# Predictions of a model fitted to DFT for possibly hypothetical materials (not simulated directly)

At the ML-r2SCAN level, PdMn4Au3 (C2/m, no. 12) shows a permittivity at 633 nm (ε1) of -1.1.